Ni2In-type europium dihydride
functional: ML-r²SCAN
reflectance (650 nm): 20.7 %

Pt2ZnAl4 in R-3m
functional: ML-r²SCAN
reflectance (550 nm): 64.4 %